Estimates, from a fitted model

ML-estimated work function Φ [electron volts]:
Mn₂Ca₂SiC 2.99
SePt 5.40
Zr5In2.69Si0.31 3.95
NbY₂O₂ 2.87
Se₀.₁₅S₀.₈₅ 5.16
La2Fe2Se5 4.11
CuBi(AsS3)2 5.29
Gd₇As₃ 3.00